ML estimates for possibly hypothetical materials (not calculations).

* CaN2H2 (P-3m1): ML-r2SCAN+rVV10 E$_{ZPE}$ 158 meV/atom
* Cs2Mg3Tl4Br6Cl6 (P-1): ML-r2SCAN + SOC r2SCAN band gap with spin-orbit coupling 3.78 eV
* AgGa$_2$O$_4$ (C2/c, no. 15): ML-r2SCAN+U valence-band density-of-states effective mass 7.9 m0
* GaHfSbO$_6$ (P2$_1$, no. 4): ML-r2SCAN shifted to the HSE06 gap maximum theoretical PV efficiency for a 0.5-micrometer-thick absorber (direct absorption only) 0.0 %
* Ge$_8$H$_8$Br$_2$MnN$_2$Cl$_2$ (C2/c, no. 15): ML-HSE06 optical birefringence 0.192
* La$_2$C (P6$_3$/mmc, no. 194): ML-r2SCAN ρλ 19.8 ×10⁻¹⁶ Ω m²
* BGe$_3$N$_5$ (P2$_1$/c, no. 14): ML-r2SCAN V/N 11.4 Å^3/atom
* CsNiInF$_6$ (Imma, no. 74): ML-r2SCAN+U m$_e$*[001] 0.59 m0